Estimates, from a fitted model

For each compound: ML-estimated lattice thermal conductivity [W/mK]; ML-estimated Debye temperature [kelvin]; ML-estimated volume per atom [Å³]; ML-estimated thermal conductivity [W/(m K)]
Y5Al2In 2.8 264 27 2.1
Cd₀.₉Zn₀.₁SnAs₂ 4.8 233 28 4.5
Sn₃Ru 1.8 251 21 6.8
CsPS₄ 0.9 158 30 1.1
LaFe₁.₈As₁.₉₈P₀.₀₂ 3.7 305 18.3 2.2
InMn₂K₂P₃ 3.3 258 24 4.4
YbSb2Fe2 3.1 210 20 4.1
ZrCo₀.₈Ir₀.₂Sb 10 366 19.0 11